Machine-learning estimates, not calculations

crystal  method  work of separation per unit area [J m-2]
hexagonal Zr5Al3C(10-11)/tetragonal tantalum dioxide (100) interface  surrogate r2SCAN+rVV10  2.22